Machine-learning estimates, not calculations

surrogate r2SCAN+rVV10 gives the ZrIr3(111) [Pm-3m]/Pd(100) [Fm-3m] interface a work of separation of 4.35 J/m².
surrogate r2SCAN+rVV10 gives Al3Sc(111)/MgCO3(10−14) (calcite type) (remark: this method failed a lab check: a work of adhesion's change between two substrates) a work of separation of 0.5 J/m².
surrogate r2SCAN+rVV10 predicts that Pnna GeAsSe(001) on P4/nmm Ba2OTe(001) has a work of separation of 0.37 J/m².
surrogate r2SCAN+rVV10 gives the ScAlN2(010) [Pmc21] [wurtzite (10-10)]/BaPbO3(001) [Imma] interface a work of separation of 2.28 J/m².
surrogate r2SCAN+rVV10 gives the Y2C(0001) [R-3m]/Ti2O(01-11) [P-3m1] interface a work of separation of 1.96 J/m².
surrogate r2SCAN+rVV10 gives the Mg2SiO4(101) [Pnma]/CdGeAs2(100) [I-42d] interface a work of separation of 1.39 J/m².
surrogate r2SCAN+rVV10 gives Fm-3m Rh(100) on Ia-3 Pr2O3(110) (remark: this method failed a lab check: work of separation) a work of separation of 2.07 J/m².
surrogate r2SCAN+rVV10 predicts that P-3m1 MgAl2C2(0001) on R-3m KErTe2(10-11) has a work of separation of 0.4 J/m².